# Machine-learning estimates (not calculations)

[ML-r²SCAN+U] Tl2LaUCl6 in Fm-3m, no. 225: ΔHf = -1.98 eV per atom
[ML-r²SCAN] amorphous Fe62B12Ta26 (remark: a learned potential made the glass): formation energy per atom = 0.07 eV per atom
[ML-r²SCAN+rVV10] LaLuH10O8 in Pmmn, no. 59: bulk modulus B = 55 GPa
[ML-r²SCAN] (100)-oriented Hf2ReY surface in Fm-3m, no. 225: surface energy per unit area = 1.27 J m-2
[ML-r²SCAN] Ba3Pd2Ge4 in C2/m, (001) surface: surface energy per unit area = 0.64 J m-2
[ML-r²SCAN+rVV10 with HSE06 band edges] Pbca ZnSb(100) on P-3m1 Ba5Nb4O15(0001): valence band lineup (ZnSb measured from Ba5Nb4O15) = 1.50 eV
[ML-r²SCAN] amorphous Si83Y17 oxynitride with 40% N (remark: a learned potential made the glass): formation energy per atom = -2.23 eV per atom
[ML-HSE] Cs3Ag2CdF9 in C2/c: estimated energy gap = 1.74 eV
[ML-r²SCAN] Ti3Mn9Nb7Ga2 in I4mm, no. 107: ΔHf = -0.12 eV per atom
[ML-r²SCAN] Al3Zn4 in C2/m, no. 12, single Al ↔ Zn site swap, charge: 0: formation energy of a close antisite pair = -0.01 eV
[ML-r²SCAN] (001)-oriented AgAuSbTe3 surface in P21/m, no. 11: ΔE_H* (r2SCAN) = 0.28 eV
[ML-r²SCAN+U] SrCr2TaO6 in P1, no. 1: me* = 3.1 m_0
[ML-r²SCAN] CaAlLa in P-6m2, no. 187, neutral vacant Al site (Va_Al), Al-rich: E_f = 1.60 eV
[ML-r²SCAN] Hf2Zr6C3N4 in P4332: modulus of rigidity = 158 GPa
[ML-r²SCAN] Sr2YAsO6 in Fm-3m, no. 225: ΔHf = -2.83 eV per atom
[ML-r²SCAN+rVV10 with HSE06 band edges] Fm-3m ThGe(100) on Fm-3m Mg2Sn(111) (remark: this method failed a lab check): n-type Schottky barrier = 0.16 eV
[ML-r²SCAN+U and HSE06] Ba2FeSi2O7 in P-421m, no. 113: high-frequency dielectric constant ε∞ = 2.89
[ML-r²SCAN+rVV10 with HSE06 band edges] Im-3m K(100) on top of I41/a SrMoO4(001) (remark: this method failed a lab check): n-type Schottky barrier = 0.29 eV
[an ML model of a dielectric-dependent hybrid + SOC] BiScO3/Ag0.5K0.5TaO3 heterojunction grown on LaScO3(001) (remark: this method failed a lab check): valence band lineup (BiScO3 measured from K0.5Ag0.5TaO3) = 0.47 eV
[an ML model of the study of adsorption in HSE06+D4 (starting from r²SCAN's structures)] (011)-oriented BaLaAlO4 surface in P212121, no. 19: adsorption energy of fluorine from HSE06 with the D4 dispersion correction = -0.61 eV
[ML-r²SCAN+U+rVV10] Cs2NaCoCl6 in Immm: me* = 10.0 m_0
[ML-r²SCAN+rVV10] RbBePuO3 in Cmcm, no. 63: estimated energy gap = 0.48 eV
[ML-r²SCAN+rVV10] GeBi2 in Pbam, no. 55, single Bi ↔ Ge site swap, charge: 0: formation energy of a close antisite pair = 0.34 eV
[ML-HSE] non-crystalline Ge31S69 (remark: a learned potential made the glass): estimated Eg excluding tail states = 3.09 eV